Note: every value here is a machine-learned estimate of the named method's result; none was calculated or measured. Some random noise has been added.

We consider one vanadium atom in place of a host Mo atom next to Se occupying one S site in bulk 2H-MoS2, for which the ML-HSE06 defect-pair binding energy (all species neutral, positive for attraction) is -0.07 eV.
We report the ML-HSE06 neutral-pair binding energy for substitutional Zr on the Zn site and one Hf atom in an interstitial position side by side in zinc-blende ZnS as about 1.15 eV.
The defect binding energy (pair and separate parts all uncharged, positive means bound) obtained with ML-HSE06 for a pair of adjacent defects in GaN (P63mc) comprising the Cu-on-Ga substitution and a single Ca atom replacing Ga is 1.1 eV.
For reference, the ML-HSE06 pair dissociation energy (energy needed to split the neutral pair into isolated neutral defects) for a complex of one Pd atom adsorbed on the sheet and Al substituting for W at nearest-neighbour separation in monolayer WSe2 is about 2.5 eV.
We consider a single Pd interstitial with the Cr-on-In substitution as its nearest neighbour in In2O3, for which the ML-HSE06 neutral binding energy (referenced to the two isolated neutral defects, positive if pairing is favoured) is about 0.84 eV.
For a system consisting of In2O3 (Ia-3) containing Ba occupying one In site and a single Te atom replacing O as nearest neighbours, the ML-HSE06 neutral-pair binding energy (positive when the pair is more stable than its separate neutral parts) is 1.28 eV.
With exchange and correlation described by ML-HSE06, the pair dissociation energy (energy needed to split the neutral pair into isolated neutral defects) for a single Au interstitial directly beside one Ni atom in an interstitial position in rutile GeO2 is about 2.1 eV.
The entry for the first-neighbour pair formed by the Ti-on-W substitution and a single Cd atom replacing W in monolayer WSe2 records the ML-HSE06 neutral binding energy (referenced to the two isolated neutral defects, positive if pairing is favoured) as 1.47 eV.
Property: defect-pair binding energy (all species neutral, positive for attraction); system: a single W vacancy immediately neighbouring Ru occupying one W site in bulk 2H-WSe2; ML-HSE06 value: about 0.1 eV.
When the F_O substitutional defect and Be on the Y sublattice in adjacent positions in the bixbyite Y2O3 lattice (remark: all defects neutral) is treated with ML-HSE06, the defect-defect binding energy is 5.1 eV.
In the ML-HSE06 description of Hf at an interstitial site and the C-on-O substitution in adjacent positions in the rutile GeO2 lattice, the binding energy (energy released when two neutral defects form a neutral pair) is about 4.6 eV.
